Estimated by a model fitted to DFT

ML-predicted r2SCAN+rVV10 run on Ba(110) on Nb2O5(111) (B-type pentoxide structure) (remark: this method failed a lab check: a work of adhesion's change between two substrates) finished: W_sep = 1.93 J/m^2
ML-predicted r2SCAN+rVV10 run on P63/mmc Ti2AlC(0001) on C2/m ZnV2O6(10-1) (remark: this method failed a lab check: work of separation) finished: W_sep = 4.41 J/m^2
ML-predicted r2SCAN+rVV10 run on I4/mmm ZrH2(112) on Fm-3m HfB12(100) finished: W_sep = 3.37 J/m^2
ML-predicted r2SCAN+rVV10 run on P-6m2 MoP(0001) on Pm-3n Nb3Pt(100) finished: W_sep = 5 J/m^2
ML-predicted r2SCAN+rVV10 run on Imm2 Cu2SnTe3(101) on Pmn2_1 Cu2MgSiS4(010) (remark: this method failed a lab check: work of separation) finished: W_sep = 0.58 J/m^2
ML-predicted r2SCAN+rVV10 run on P6_3/mcm Zr5Si3(10-10) on F-43m GaN(110) (remark: this method failed a lab check: work of separation) finished: W_sep = 3.47 J/m^2
ML-predicted r2SCAN+rVV10 run on Pm-3m YAg(111) on P6_3/mmc MoTe2(0001) (remark: this method failed a lab check: work of separation) finished: W_sep = 1.11 J/m^2
ML-predicted r2SCAN+rVV10 run on Pm-3m ZrRu(110) on Pnma NiGe(001) finished: W_sep = 3.54 J/m^2